Properties predicted by machine learning (not calculations)

LaOs₂ on AlGaN₂ (0001̄) by ML-r²SCAN => interface energy 0.38 J/m²
TaN on InP (100) by ML-r²SCAN => interface energy -0.42 J/m²
Pt₃Te₄ on β-Ga₂O₃ (001) by ML-r²SCAN => interface energy 1.48 J/m²
ScRu on ZnTe (001) by ML-r²SCAN => interface energy -0.26 J/m²
PdCoO₂ on AlGaSb₂ (110) by ML-r²SCAN => interface energy -3.18 J/m²
IrSi on GaSb (100) by ML-r²SCAN => interface energy 1.09 J/m²
LaOs₂ on Si (111), with segregated Ge by ML-r²SCAN => interface energy -0.93 J/m²
VSi₂ on CdSe (0001̄) by ML-r²SCAN => interface energy 1.56 J/m²
ScIr on InGaAs₂ (110) by ML-r²SCAN => interface energy 0.44 J/m²
ZrH on Ge(110) by ML-r²SCAN => interface energy -0.32 J/m²
PdCu₃ on CdS (0001̄) by ML-r²SCAN => interface energy 0.80 J/m²
MgIr₂ on GaN (0001) by ML-r²SCAN => interface energy 1.34 J/m²